Surrogate-model predictions

We ran estimated r²SCAN+rVV10 on Fm-3m Ag(100) on P4/nmm NdOCl(001) (remark: this method failed a lab check: work of separation) and found that its work of separation is 0.45 J/m².
We ran estimated r²SCAN+rVV10 on Mg(0001) on a Fe4N(110) substrate and found that its work of separation is 1.99 J/m².
When InTe(111) on a Zr2Se(010) substrate is calculated with estimated r²SCAN+rVV10, the work of separation is 2.07 J/m².
When the Ca(001)/K2NiF4-type Sr2TiO4(001) interface is calculated with estimated r²SCAN+rVV10 (remark: this method failed a lab check: a work of adhesion's change between two substrates), the work of separation is 0.76 J/m².
When BaAg2(011) on a Cr2AlC(0001) substrate is calculated with estimated r²SCAN+rVV10, the work of separation is 2.06 J/m².
When BaHfN2(001) on a CaMg2Bi2(0001) substrate is calculated with estimated r²SCAN+rVV10, the work of separation is 0.9 J/m².
When F-43m AlSb(110) on Fm-3m Mg2Si(110) is calculated with estimated r²SCAN+rVV10, the work of separation is 1.61 J/m².
We ran estimated r²SCAN+rVV10 on the RuAl(110)/FeB-type TiSi(110) interface (remark: this method has passed no lab check, and failed one on pairs that react) and found that its work of separation is 3.57 J/m².
We ran estimated r²SCAN+rVV10 on BaMoO3(100) on a SrTl(111) substrate and found that its work of separation is 2.02 J/m².
We ran estimated r²SCAN+rVV10 on Ta5B6(010) on a Ti5Te4(110) substrate and found that its work of separation is 1.93 J/m².
When Bi(0001) on a RbErS2(0001) substrate is calculated with estimated r²SCAN+rVV10 (remark: this method failed a lab check: work of separation), the work of separation is 0.22 J/m².
When Fm-3m Rh(100) on R-3m RbLaS2(0001) is calculated with estimated r²SCAN+rVV10 (remark: this method failed a lab check: work of separation), the work of separation is 0.38 J/m².
When CoGe2(110) on an AlAs(110) substrate is calculated with estimated r²SCAN+rVV10 (remark: this method failed a lab check: work of separation), the work of separation is 1.46 J/m².
We ran estimated r²SCAN+rVV10 on P-3m1 Ta2C(10-10) on R-3m TlBiS2(10-11) (remark: this method failed a lab check: work of separation) and found that its work of separation is 2.8 J/m².
When VH2(111) on a TiC(100) substrate is calculated with estimated r²SCAN+rVV10, the work of separation is 2.35 J/m².
We ran estimated r²SCAN+rVV10 on YAg(110) on a Nb6C5(11-1) substrate and found that its work of separation is 3.43 J/m².